Surrogate-model predictions

formula, theory, remark, interfacial work of separation [J m-2]
ScSb (100) with an Y₂C₃ (100) overlayer, ML-estimated r²SCAN+rVV10, -, 1.55
B₆P (10-11) with a Cs (110) overlayer, ML-estimated r²SCAN+rVV10, this method failed a lab check: work of separation, 1.15
RbSmO₂ (10-14) with a hexagonal GaN (10-10) overlayer, ML-estimated r²SCAN+rVV10, -, 1
Ta₅B₆ (010) with a LaSb (100) overlayer, ML-estimated r²SCAN+rVV10, -, 2.3
BaF₂ (110) with a ThSe (100) overlayer, ML-estimated r²SCAN+rVV10, this method failed a lab check: work of separation, 0.8
Pbcn FeAl3Si2(110) on R-3m RbSmSe2(10-14), ML-estimated r²SCAN+rVV10, this method failed a lab check: work of separation, 0.93
RbTbS₂ (10-14) with a PbS (110) overlayer, ML-estimated r²SCAN+rVV10, -, 0.5
WO₃ (001) with a ZrTe (10-10) overlayer, ML-estimated r²SCAN+rVV10, this method failed a lab check: work of separation, 0.71
SrHCl (001) with an YNiBi (100) overlayer, ML-estimated r²SCAN+rVV10, -, 0.42
hexagonal GaN (11-20) with a Ba₃GeO (010) overlayer, ML-estimated r²SCAN+rVV10, -, 1.11
Pm-3m TbMg(100) on Pm-3m TaIr3(100), ML-estimated r²SCAN+rVV10, -, 4.86
VRh₃ (100) with a MgAu (100) overlayer, ML-estimated r²SCAN+rVV10, -, 3.24